Y6MoO12 in R-3, Ta on Mo's site | ML-r²SCAN with HSE06 band edges (remark: further charges may be stable) | charge-state transition level (0/-1) referenced to the VBM: 0.92 eV
BaB2Se6 in Cmce, No. 64, Sb_Se | ML-hybrid DFT (HSE06) (remark: further charges may be stable) | charge-state transition level (0/-1) referenced to the VBM: 1.37 eV
CuAlO2 (copper(I) aluminate) in R-3m, No. 166, Ni_Cu | ML-hybrid DFT (HSE06) (remark: further charges may be stable) | charge-state transition level (0/-1) referenced to the VBM: 2.84 eV
Cd2TeSe in I-42d, No. 122, Li_Cd | ML-hybrid DFT (HSE06) (remark: further charges may be stable) | charge-state transition level (0/-1) referenced to the VBM: 0.05 eV
Sb2Te3 (antimony tritelluride) in R-3m, No. 166, Hf_Te | ML-hybrid DFT (HSE06) (remark: further charges may be stable) | charge-state transition level (0/-1) referenced to the VBM: 0.25 eV
In2O3 (indium sesquioxide) in R-3c, No. 167, Mg_In | ML-r²SCAN with HSE06 band edges (remark: further charges may be stable) | charge-state transition level (0/-1) referenced to the VBM: 0.98 eV
BiCuS2 in Pnma, No. 62, Mg_Cu | ML-r²SCAN+rVV10 with HSE06 band edges (remark: further charges may be stable) | charge-state transition level (0/-1) referenced to the VBM: 1.35 eV
Ru2Ca4Se9 in P-3c1, trigonal, ruthenium-site dysprosium | ML-r²SCAN with HSE06 band edges (remark: further charges may be stable; 4f levels left out) | charge-state transition level (0/-1) referenced to the VBM: 0.42 eV
Ag2NiGeO4 in I-4, No. 82, Ag_Ni | ML-hybrid DFT (HSE06) (remark: further charges may be stable) | charge-state transition level (0/-1) referenced to the VBM: 1.01 eV
Au2(SeO3)2(SeO4) in Cmc21, No. 36, Ca_Au | ML-DD-RSH-CAM (remark: further charges may be stable) | charge-state transition level (0/-1) referenced to the VBM: 1.91 eV
orthorhombic scandium tungstate, Sc_W | ML-r²SCAN with HSE06 band edges (remark: further charges may be stable) | charge-state transition level (0/-1) referenced to the VBM: 3.13 eV
Be2TeSe in I-42d, No. 122, H_Te | ML-hybrid DFT (HSE06) (remark: further charges may be stable) | charge-state transition level (0/-1) referenced to the VBM: 1.09 eV
GeTe2 in Fdd2, Al on Ge's site | ML-r²SCAN+rVV10 with HSE06 band edges (remark: further charges may be stable) | charge-state transition level (0/-1) referenced to the VBM: 0.21 eV
BaSr2O3 in P-3m1, No. 164, N_O | ML-r²SCAN with HSE06 band edges (remark: further charges may be stable) | charge-state transition level (0/-1) referenced to the VBM: 2.49 eV
SrMg2As2 in P-3m1, No. 164, Cr_Sr | ML-r²SCAN+rVV10 with HSE06 band edges (remark: further charges may be stable) | charge-state transition level (0/-1) referenced to the VBM: 1.14 eV
Cu2BeSiS4 in I-42m, No. 121, V_Cu | ML-DD-RSH-CAM (remark: further charges may be stable) | charge-state transition level (0/-1) referenced to the VBM: 0.21 eV